## YZnNpO6 (space group P-1)
ML-r²SCAN shifted to the HSE06 gap results
ideal solar cell efficiency for a 0.5 μm thick absorber with direct absorption only: 3.8 %

## Cs3Ca2HgF9 (space group P-3m1)
ML-r²SCAN shifted to the HSE06 gap results
ideal solar cell efficiency for a 0.5 μm thick absorber with direct absorption only: 0.0 %

## Cl2F2InNa (space group P4/mmm)
ML-r²SCAN+rVV10 shifted to the HSE06 gap results
ideal solar cell efficiency for a 0.5 μm thick absorber with direct absorption only: 0.1 %

## AlCa2O6Sb (space group R3)
ML-r²SCAN shifted to the HSE06 gap results
ideal solar cell efficiency for a 0.5 μm thick absorber with direct absorption only: 0.0 %

## HgMgS2 (space group Pmn21)
ML-r²SCAN shifted to the HSE06 gap results
ideal solar cell efficiency for a 0.5 μm thick absorber with direct absorption only: 21.6 %

## Ce(IO3)4 (space group P42/n)
ML-r²SCAN+rVV10 shifted to the HSE06 gap results
ideal solar cell efficiency for a 0.5 μm thick absorber with direct absorption only: 2.7 %

## CdF2I2Na2 (space group I4/mmm)
ML-r²SCAN shifted to the HSE06 gap+SOC results
ideal solar cell efficiency for a 0.5 μm thick absorber with direct absorption only: 0.9 %

## Bi2MnHfS6 (space group Cmc21)
ML-r²SCAN+rVV10 shifted to the HSE06 gap results
ideal solar cell efficiency for a 0.5 μm thick absorber with direct absorption only: 15.8 %

## GeNa2PbS4 (space group P21/c)
ML-r²SCAN shifted to the HSE06 gap+SOC results
ideal solar cell efficiency for a 0.5 μm thick absorber with direct absorption only: 7.4 %

## BrCl4Rb (space group I4/mcm)
ML-r²SCAN+rVV10 shifted to the HSE06 gap results
ideal solar cell efficiency for a 0.5 μm thick absorber with direct absorption only: 0.5 %

## As2Se9Zr2 (space group P3m1)
ML-r²SCAN shifted to the HSE06 gap results
ideal solar cell efficiency for a 0.5 μm thick absorber with direct absorption only: 23.6 %

## At8Ga4Li2SnTc (space group R3)
ML-r²SCAN+rVV10 shifted to the HSE06 gap results
ideal solar cell efficiency for a 0.5 μm thick absorber with direct absorption only: 26.2 %

## C10H6F2N4 (space group P-1)
ML-r²SCAN+rVV10 shifted to the HSE06 gap results
ideal solar cell efficiency for a 0.5 μm thick absorber with direct absorption only: 1.4 %

## Ba5Lu8Cu4O21 (space group I4/m)
ML-r²SCAN+U shifted to the HSE06 gap results
ideal solar cell efficiency for a 0.5 μm thick absorber with direct absorption only: 1.3 %

## praseodymium oxide bromide (PrOBr) (space group P4/nmm)
ML-r²SCAN+rVV10 shifted to the HSE06 gap results
ideal solar cell efficiency for a 0.5 μm thick absorber with direct absorption only: 0.0 %

## CoGaMoO6 (space group P42nm)
ML-r²SCAN+U shifted to the HSE06 gap results
ideal solar cell efficiency for a 0.5 μm thick absorber with direct absorption only: 8.2 %

## Br2EuFr2I2 (space group I4/mmm)
ML-r²SCAN+rVV10 shifted to the HSE06 gap results
ideal solar cell efficiency for a 0.5 μm thick absorber with direct absorption only: 3.3 %

## C12H11O3 (space group P21)
ML-r²SCAN+rVV10 shifted to the HSE06 gap results
ideal solar cell efficiency for a 0.5 μm thick absorber with direct absorption only: 0.4 %

## C12H8N2O4Se (space group R-3m)
ML-r²SCAN+rVV10 shifted to the HSE06 gap results
ideal solar cell efficiency for a 0.5 μm thick absorber with direct absorption only: 9.0 %

## Ba3O12RaTi4 (space group P-3m1)
ML-r²SCAN shifted to the HSE06 gap results
ideal solar cell efficiency for a 0.5 μm thick absorber with direct absorption only: 0.6 %

## C18H14N2O4Zn (space group C2/c)
ML-r²SCAN+rVV10 shifted to the HSE06 gap results
ideal solar cell efficiency for a 0.5 μm thick absorber with direct absorption only: 0.1 %

## CaY4Be3Si2O14 (space group P-1)
ML-r²SCAN shifted to the HSE06 gap results
ideal solar cell efficiency for a 0.5 μm thick absorber with direct absorption only: 0.0 %

## HfO6Rh2Te (space group R3)
ML-r²SCAN shifted to the HSE06 gap results
ideal solar cell efficiency for a 0.5 μm thick absorber with direct absorption only: 9.7 %

## Ca2Mn3(HPO4)2(PO4)2 (space group P1)
ML-r²SCAN+U shifted to the HSE06 gap results
ideal solar cell efficiency for a 0.5 μm thick absorber with direct absorption only: 0.0 %

## K3MgO4 (space group P213)
ML-r²SCAN+U shifted to the HSE06 gap results
ideal solar cell efficiency for a 0.5 μm thick absorber with direct absorption only: 1.1 %

## C10H10WCl3CuF4Nb2S2 (space group P-1)
ML-r²SCAN+rVV10 shifted to the HSE06 gap results
ideal solar cell efficiency for a 0.5 μm thick absorber with direct absorption only: 14.9 %

## Y2Si3H28Au24 (space group Pmc21)
ML-r²SCAN shifted to the HSE06 gap results
ideal solar cell efficiency for a 0.5 μm thick absorber with direct absorption only: 14.2 %

## Br2I4Li2Pa (space group C2/m)
ML-r²SCAN+rVV10 shifted to the HSE06 gap results
ideal solar cell efficiency for a 0.5 μm thick absorber with direct absorption only: 0.4 %

## BInSe3 (space group Cc)
ML-r²SCAN shifted to the HSE06 gap results
ideal solar cell efficiency for a 0.5 μm thick absorber with direct absorption only: 14.1 %

## HgKLiSe2 (space group I-4m2)
ML-r²SCAN shifted to the HSE06 gap results
ideal solar cell efficiency for a 0.5 μm thick absorber with direct absorption only: 28.4 %

## Cs6Nb3O45Ra2V13 (space group P-1)
ML-r²SCAN shifted to the HSE06 gap results
ideal solar cell efficiency for a 0.5 μm thick absorber with direct absorption only: 0.1 %

## Ac2LiO6Zr (space group Pm)
ML-r²SCAN shifted to the HSE06 gap results
ideal solar cell efficiency for a 0.5 μm thick absorber with direct absorption only: 20.3 %